Slide 4: Ba2O2Te2Ti at a glance
ML-estimated bandgap: 1.0 electron volts
Ho2Te3 (Pbcn, #60) -> ML-estimated band gap: 1.58 eV
Update: La1.8Fe0.2O3 ML-estimated band gap is 3.97 electronvolts.
As a reference point, Gd2BiPSO6 has an ML-estimated band-gap energy of 2.9 eV.
The ML-estimated bandgap of Cs1.5Na0.5Ga2GeS6 is generally given as 3.1 eV.
-- ML-estimated E_g of Ca6Co(CN2)2N3 is 1.8 eV
ML-estimated band gap energy of LaClSe at 300 K: 2.6 eV
The ML-estimated band gap energy of Rb8PtW3Br24 takes the value 2.0 eV.